ML estimates for materials that may not exist (not first-principles results):

At the ML-r²SCAN+rVV10 with HSE06 band edges level, the Tl (0001)/KCl (110) (rock salt structure) interface shows an electron injection barrier of 2.48 eV.
At the ML-r²SCAN+rVV10 with HSE06 band edges level, Cr(110) on LaGaO3(010) (orthorhombic perovskite structure) shows an electron injection barrier of 2.02 eV.
At the ML-r²SCAN+rVV10 with HSE06 band edges level, Ir(001) on BeAl2O4(101) (olivine structure) shows an electron injection barrier of 4.94 eV.
According to ML-r²SCAN+rVV10 with HSE06 band edges, the Pt (111)/PbWO4 (001) (scheelite structure) interface has an electron injection barrier of 2.17 eV.